Within ML-r²SCAN+rVV10, a-Hf–In–Te (47 at.% Hf, 8 at.% In and 45 at.% Te) (remark: a learned potential made the glass) is found to have a formation energy of -0.53 eV atom⁻¹.
Within ML-r²SCAN+rVV10, a (10-13) slab of Li₃YS₃ (No. 159) is found to have a surface energy per unit area of 0.67 J m⁻².